Estimated by a model fitted to DFT

HfSiO4 (space group I41/amd), tungsten migration by the interstitial mechanism, zircon-type, charge +3 by ML-estimated HSE06 → diffusion barrier 1.11 eV
beta-Si3N4 (space group P63/m), V_Si defect paired with one Mn atom in an interstitial position at nearest-neighbour distance by estimated HSE06 → binding energy, neutral complex from neutral partners 7.68 eV
α-quartz SiO2, nearest-neighbour pair of O at a site normally held by Si and Ge occupying one Si site by ML-estimated HSE06 (remark: shallow levels aren't counted) → transition level above valence band (+1/0) 1.99 eV
baddeleyite-type HfO2, calcium substituting for hafnium paired with an extra, interstitial nitrogen atom by ML-estimated HSE06 (remark: shallow levels aren't counted) → transition level above valence band (+1/0) 1.61 eV
wurtzite GaN, vacancy of N next to interstitial Cu by surrogate HSE06 → binding energy of the complex formed via v_N(0) + Cu_i(+1) → v_N–Cu_i(+1) 1.47 eV
α-Al2O3, P on interstitial sites carrying total charge +3 by estimated r2SCAN → rate-limiting migration barrier 2.6 eV
BeO (space group P63mc), interstitial P diffusion, wurtzite, charge -1 by ML-r2SCAN → diffusion barrier 1.53 eV
wurtzite AlN, complex of Ga on the Al sublattice and Ga on the N sublattice at nearest-neighbour separation by ML-estimated HSE06 (remark: shallow levels aren't counted) → +4/+3 thermodynamic level (from VBM) 0.9 eV
zinc-blende ZnSe, -1 state of As on interstitial sites by estimated HSE06 → migration barrier 0.82 eV
zinc-blende BAs, In on B's site next to Zr on B's site by estimated HSE06 → E_B (neutral) -0.06 eV
ZnTe (space group F-43m), Mo migration by the interstitial mechanism, zinc-blende, charge +3 by ML-predicted r2SCAN → hopping barrier for long-range diffusion 1.41 eV
monoclinic ZrO2 (space group P21/c), nearest-neighbor pair of In substituting for Zr and Cl substituting for O by ML-HSE06 → binding energy in the neutral charge state 5.14 eV
bulk hexagonal BN, B_N substitutional defect in the first coordination shell of Y occupying one B site by ML-HSE06 → binding energy of the complex formed via B_N(+1) + Y_B(+1) + h⁺ → B_N–Y_B(+3) 3.13 eV
Hf0.5Zr0.5O2 in hafnia's polar orthorhombic form, with Hf and Zr in alternate (001) planes, F_O substitutional defect as a nearest neighbour of the O-on-Hf substitution by ML-predicted HSE06 (remark: shallow levels aren't counted) → energy of the -4/-6 transition above the valence band top 5.34 eV
Sc2O3 (space group Ia-3), migration of interstitial W, bixbyite, charge +3 by ML-estimated r2SCAN → rate-limiting migration barrier 2.33 eV
litharge-type SnO, single Fe atom replacing Sn immediately neighbouring Ta on the Sn sublattice by surrogate HSE06 → binding energy (positive if they attract) (between neutral defects) 0.11 eV
Y3Al5O12 (space group Ia-3d), -2 state of interstitial C atoms, garnet by ML-estimated HSE06 → energy barrier for diffusion (excluding formation) 1.41 eV
hexagonal La2O3, interstitial Ni atom directly beside an interstitial F atom by ML-predicted HSE06 (remark: shallow levels aren't counted) → 0/-1 level relative to the VBM 3.04 eV
bixbyite In2O3 (space group Ia-3), C on the In sublattice next to one P atom in place of a host O atom by ML-predicted HSE06 → binding energy with pair and constituents neutral 3.08 eV
rock-salt MgO, one Cu atom in an interstitial position with a single K interstitial as its nearest neighbour by ML-predicted HSE06 → defect-pair binding energy for Cu_i(+2) + K_i(+1) → Cu_i–K_i(+3) -0.67 eV
wurtzite ZnO, mobile interstitial Pt in charge state +2 by estimated HSE06 → kinetic barrier to long-range diffusion 1.43 eV
rutile GeO2, Cl atom occupying an O site paired with a V_O vacancy by ML-predicted HSE06 → binding energy (positive if they attract) (between neutral defects) 0.58 eV
zinc-blende GaP, scandium substituting for gallium beside an aluminum atom occupying a gallium site by ML-estimated HSE06 → complex binding energy for total charge 0 0.01 eV
zinc-blende GaAs, single Sr atom replacing Ga immediately neighbouring Te at a site normally held by As by estimated HSE06 → reaction energy gain for Sr_Ga(-1) + Te_As(+1) → Sr_Ga–Te_As(0) 0.43 eV